hexagonal Mg3Ca3Sb2N2 [P6_3/mmc] / ML-r²SCAN / volume 20.3 Å³ per atom
orthorhombic KNpCoS4O15 [P2_12_12_1] / ML-r2SCAN+U / volume 13.8 Å³ per atom
trigonal AgZnFeO3 [P3] / ML-r²SCAN / volume 13.0 Å³ per atom
LaIn31As32 [P-43m] / ML-r2SCAN+rVV10 / volume 28.4 Å³ per atom